Ag9Hg25Te5Au6 (No. 189) by ML-PBEsol -> predicted band gap 0.00 eV
Nb6V5Ru (No. 71) by ML-r²SCAN -> G-modulus 51 GPa
KNaYTlCl6 (No. 225) by ML-r2SCAN+rVV10 -> conduction-band effective mass 1.65 m0
Ag2AuZn7 (No. 8) by ML-r²SCAN -> Drude plasma frequency 7.36 eV